* P42/mnm SnO2(101) on P4/mmm MnPt(101): ML-r2SCAN+rVV10 (remark: this method failed a lab check) separation work 2.65 J m⁻²
* Cu₂O (111) grown on CaSO₄ (001): ML-r2SCAN+rVV10 (remark: this method failed a lab check) separation work 0.69 J m⁻²
* hexagonal Co (0001) grown on Ge (100), coincidence cell 2: ML-r2SCAN+rVV10 (remark: this method failed a lab check) separation work 2.60 J m⁻²
* Nb₄O₅ (100) grown on TlBiTe₂ (101̄4): ML-r2SCAN+rVV10 (remark: this method failed a lab check) separation work 1.94 J m⁻²
* VTc (110) grown on Pd₄Se (100): ML-r2SCAN+rVV10 (remark: this method failed a lab check) separation work 4.50 J m⁻²
* HfC (100) grown on Ni₃Si (100): ML-r2SCAN+rVV10 (remark: this method failed a lab check) separation work 3.54 J m⁻²
* P-6m2 MoP(0001) on Fd-3m Ge(110): ML-r2SCAN+rVV10 (remark: this method failed a lab check) separation work 3.57 J m⁻²
* P3121 AlPO4(10-10) on Cmce BaSiN2(010): ML-r2SCAN+rVV10 (remark: this method failed a lab check) separation work 0.67 J m⁻²
* P21/c Ag2SiS3(001) on Fm-3m PbSe(100): ML-r2SCAN+rVV10 (remark: this method failed a lab check) separation work 0.53 J m⁻²
* LiBr (100) grown on SrBiO₃ (101̄): ML-r2SCAN+rVV10 (remark: this method failed a lab check) separation work 0.71 J m⁻²
* Hf (0001) grown on V₂B₃ (111): ML-r2SCAN+rVV10 (remark: this method failed a lab check) separation work 4.80 J m⁻²
* Ga₂AsP (112) [zincblende (110)] grown on SrZn₂As₂ (0001): ML-r2SCAN+rVV10 (remark: this method failed a lab check) separation work 0.87 J m⁻²
* Fe (110) grown on Ho₂O₃ (100): ML-r2SCAN+rVV10 (remark: this method failed a lab check) separation work 1.49 J m⁻²
* MgF₂ (101) grown on cubic TaN (100): ML-r2SCAN+rVV10 (remark: this method failed a lab check) separation work 1.19 J m⁻²
* PdSb₂ (100) grown on cubic NbN (100): ML-r2SCAN+rVV10 (remark: this method failed a lab check) separation work 1.20 J m⁻²
* InP (111)B grown on RbF (100), coincidence cell 2: ML-r2SCAN+rVV10 (remark: this method failed a lab check) separation work 0.49 J m⁻²
* MoC (112̄0) grown on Cu₃Al (100): ML-r2SCAN+rVV10 (remark: this method failed a lab check) separation work 3.43 J m⁻²
* Ca₃WO₆ (010) grown on AlGaAs₂ (112) [zincblende (110)]: ML-r2SCAN+rVV10 (remark: this method failed a lab check) separation work 1.54 J m⁻²
* NbP (001) grown on KF (100): ML-r2SCAN+rVV10 (remark: this method failed a lab check) separation work 0.60 J m⁻²
* PrCd (100) grown on α-W (100), coincidence cell 4: ML-r2SCAN+rVV10 (remark: this method failed a lab check) separation work 3.45 J m⁻²
* Pmmn Ag3Sn(001) on Pm-3n Mo3Ga(111): ML-r2SCAN+rVV10 (remark: this method failed a lab check) separation work 3.14 J m⁻²
* TaNi₂ (001) grown on Sr₃Ti₂O₇ (001): ML-r2SCAN+rVV10 (remark: this method failed a lab check) separation work 1.42 J m⁻²
* Sm₂O₂Se (011̄1) grown on BaS (100): ML-r2SCAN+rVV10 (remark: this method failed a lab check) separation work 0.60 J m⁻²
* Nb₂₁S₈ (100) grown on tetragonal LaSeF (101), coincidence cell 3: ML-r2SCAN+rVV10 (remark: this method failed a lab check) separation work 1.55 J m⁻²
* Ta₂C (011̄1) grown on Sb₂TeSe₂ (0001): ML-r2SCAN+rVV10 (remark: this method failed a lab check) separation work 1.35 J m⁻²
* Pm-3m ScAl3(111) on Fd-3m Si(110): ML-r2SCAN+rVV10 (remark: this method failed a lab check) separation work 2.29 J m⁻²
* Zr₂Se (100) grown on Pd₇Se₂ (101̄): ML-r2SCAN+rVV10 (remark: this method failed a lab check) separation work 2.97 J m⁻²
* KHoS₂ (0001) grown on rhombohedral LaAlO₃ (011̄2): ML-r2SCAN+rVV10 (remark: this method failed a lab check) separation work 0.94 J m⁻²
* AlAsO₄ (101̄2) grown on trigonal SiO₂ (011̄1), coincidence cell 3: ML-r2SCAN+rVV10 (remark: this method failed a lab check) separation work 2.89 J m⁻²
* Na₂S₅ (110) grown on MgGeAs₂ (110), coincidence cell 2: ML-r2SCAN+rVV10 (remark: this method failed a lab check) separation work 0.49 J m⁻²
* Pm-3m ZrRu(110) on I41/amd YSi2(001): ML-r2SCAN+rVV10 (remark: this method failed a lab check) separation work 3.50 J m⁻²
* SrCaSi (100) grown on In₂S₃ (001): ML-r2SCAN+rVV10 (remark: this method failed a lab check) separation work 1.50 J m⁻²